Rough figures, taken from calculations and perturbed at random

{"compound": "alpha-aluminum(III) oxide", "space_group": "R-3c", "system": "La atom occupying an Al lattice site complexed with an Y atom occupying an Al lattice site (La_Al–Y_Al)", "method": "approximate HSE06 hybrid DFT", "binding energy of the complex (isolated defects minus complex) for La_Al[0] + Y_Al[0] ⇌ (La_Al-Y_Al)[0] [eV]": 0.3}